ML estimates for real and hypothetical materials (not calculations)

When a (331)-oriented surface of ScZn2In (Fm-3m) is calculated with ML-r²SCAN+rVV10, the surface energy per unit area is 1.26 J/m^2.
We ran ML-DFT (r2SCAN) on a (011)-oriented surface of La3Pt7Au8 (Cmmm) and found that its surface energy per unit area is 1.24 J/m^2.